A fitted model's guesses for known or invented materials (not calculations).

non-crystalline Si0.21S0.79 / ML-r²SCAN+rVV10 (remark: a learned potential made the glass) / Young's modulus E 11 GPa
amorphous Te64Ti25Bi7Si4 oxide / ML-r²SCAN+rVV10 (remark: a learned potential made the glass) / Young's modulus E 54 GPa
amorphous B56H18La14Si12 at 2.345 g/cm³ / ML-r²SCAN+rVV10 (remark: a learned potential made the glass) / Young's modulus E 157 GPa
amorphous Zr45Ta32Ti20Fe3 oxide / ML-r²SCAN+rVV10 (remark: a learned potential made the glass) / Young's modulus E 116 GPa